# Approximate values from a learned model for known or invented materials (not simulated directly)

NaBaAsS3 (P-3, trigonal), point defect S_i | ML-r2SCAN+rVV10 with HSE06 band edges (remark: further charges may be stable) | E(0/-) - E_VBM: 2.03 eV
Ba2Mg(OH)6 (P21/c, monoclinic) | ML-r²SCAN | effective mass of holes: 6.3 m_0